Properties predicted by machine learning for real and hypothetical materials (not simulated directly).

| Crystal | Space group | Case | Functional | Energy of formation [eV] |
|---|---|---|---|---|
| ScCuSi | P$\bar{6}$2m | neutral copper vacancy, copper chemical potential at its upper limit | ML-r²SCAN | 1.56 |
| Ti$_4$RhBi$_2$ | I4/mcm | neutral bismuth vacancy, bismuth chemical potential at its upper limit | ML-r²SCAN | 2.85 |
| dititanium nitride | I4$_1$/amd | neutral titanium vacancy, titanium chemical potential at its upper limit | ML-r²SCAN | 3.86 |
| BaAc$_3$Al$_2$Ir$_2$O$_{12}$ | R$\bar{3}$ | neutral oxygen vacancy, oxygen chemical potential at its upper limit | ML-r²SCAN | 4.00 |
| Ca$_2$MoTeO$_8$ | P2 | neutral oxygen vacancy, oxygen chemical potential at its upper limit | ML-r²SCAN | 1.80 |
| MgNi$_{15}$Th$_{16}$N$_{32}$ | I4/m | neutral nitrogen vacancy, nitrogen chemical potential at its upper limit | ML-r²SCAN | 0.44 |
| Sr$_2$IrP | Amm2 | neutral iridium vacancy, iridium chemical potential at its upper limit | ML-r²SCAN | 0.88 |
| HfTaNbIr | F$\bar{4}$3m | neutral hafnium vacancy, hafnium chemical potential at its upper limit | ML-r²SCAN | 3.05 |
| LuBi$_2$Cu$_2$O$_4$Se$_2$ | I4/mmm | neutral selenium vacancy, selenium chemical potential at its upper limit | ML-r2SCAN+rVV10 | 1.79 |
| SiTi4N3 | P63/mmc | neutral Si vacancy, Si-rich | ML-r²SCAN | 1.04 |
| RbPuSnSe3 | R3c | neutral Se vacancy, Se-rich | ML-r2SCAN+rVV10 | 3.16 |
| InSi2S | R-3m | neutral S vacancy, S-rich | ML-HSE06 | 2.89 |
| Ba$_2$ErSbO$_6$ | Fm$\bar{3}$m | neutral antimony vacancy, antimony chemical potential at its upper limit | ML-r²SCAN | 12.18 |
| Mg6PtIn3 | Pnnm | neutral Pt vacancy, Pt-rich | ML-r²SCAN | 2.81 |
| BaAg$_2$Al$_2$ | Cmcm | neutral barium vacancy, barium chemical potential at its upper limit | ML-r²SCAN | 2.72 |
| SrAu$_2$Pd$_2$ | Pnma | neutral gold vacancy, gold chemical potential at its upper limit | ML-r²SCAN | 0.94 |
| InCu2Au20 | R-3 | neutral Cu vacancy, Cu-rich | ML-r²SCAN | 0.36 |
| ScTa3N6 | C2 | neutral N vacancy, N-rich | ML-r²SCAN | 2.23 |
| CuInGeTe$_4$ | I$\bar{4}$ | neutral germanium vacancy, germanium chemical potential at its upper limit | ML-r²SCAN | 1.66 |
| gadolinium tantalate | C2/c | neutral oxygen vacancy, oxygen chemical potential at its upper limit | ML-r2SCAN+U | 6.42 |
| TlHg$_3$S$_2$ | C2/m | neutral sulfur vacancy, sulfur chemical potential at its upper limit | ML-r2SCAN+rVV10 | 1.14 |
| Ba3Sr3Ru2SeO14 | P1 | neutral Ru vacancy, Ru-rich | ML-r²SCAN | 5.50 |
| La$_6$Fe$_{23}$ | Fm$\bar{3}$m | neutral iron vacancy, iron chemical potential at its upper limit | ML-r²SCAN | 1.07 |
| YMg$_2$Au | Cmcm | neutral magnesium vacancy, magnesium chemical potential at its upper limit | ML-r²SCAN | 1.36 |
| PdSi$_2$ | P6$_2$22 | neutral silicon vacancy, silicon chemical potential at its upper limit | ML-r²SCAN | -0.20 |
| Pt$_5$In$_2$P | I4/mcm | neutral platinum vacancy, platinum chemical potential at its upper limit | ML-r²SCAN | 0.12 |
| Y$_6$SnSi$_2$ | Immm | neutral tin vacancy, tin chemical potential at its upper limit | ML-r²SCAN | 3.54 |
| MgGa$_2$Se$_2$Br$_2$ | R$\bar{3}$m | neutral bromine vacancy, bromine chemical potential at its upper limit | ML-r2SCAN+rVV10 | 3.45 |
| Ta3Al2C | P4132 | neutral Al vacancy, Al-rich | ML-r²SCAN | 2.59 |
| LiGeVO$_4$ | I4mm | neutral vanadium vacancy, vanadium chemical potential at its upper limit | ML-r²SCAN | 4.93 |
| ZnScGaO$_4$ | P2/m | neutral oxygen vacancy, oxygen chemical potential at its upper limit | ML-r²SCAN | 4.86 |
| In2TiTe | R-3m | neutral Ti vacancy, Ti-rich | ML-r²SCAN | 1.27 |